Rough figures, taken from calculations and perturbed at random.

The shift of the electron barrier that approximate HSE06 with spin–orbit coupling assigns to substitutional B on Si site 3 of plane 4, with 4 Si nearest neighbors, in sample 6 of an amorphous Ti$_{0.50}$Si$_{0.50}$ contact to Si is 0.7 eV.
In approximate HSE06 with spin–orbit coupling, the shift of the electron barrier associated with the Ga_Si defect coordinated to 2 Ge and 2 Si at site 2 in plane 4 of Si$_{0.5}$Ge$_{0.5}$/a-Ti$_{0.62}$(Si,Ge)0.38 junction sample 1 is 0.7 eV.
For a system consisting of Sn for Si in plane 2 (site 4, with 3 Ti and 3 Si as neighbours) at a contact of amorphous Ti0.50Si0.50 on Si, sample 16, the approximate r²SCAN (VASP, relaxed) shift of the electron barrier is about -0.12 eV.
Method: approximate r²SCAN (Ansatz, on VASP's structure); property: shift of the electron barrier; structure: Se substituted for Ge in an amorphous Ti$_{0.50}$(Si,Ge)0.50 contact layer on Si$_{0.5}$Ge$_{0.5}$ (wide sample 7, site 12, 4 Ti and 2 Ge neighbors); value: about 0.11 eV.
